These calculated values have been blurred a little, so none is exact

| compound | space group | case | method | binding energy of the complex for In(Hf)× + V(O)•• -> (In(Hf)-V(O))•• (> 0 is attractive) [eV] |
|---|---|---|---|---|
| monoclinic HfO2 | P21/c | In on Hf's site next to a vacancy of O | approximate HSE | 0.19 |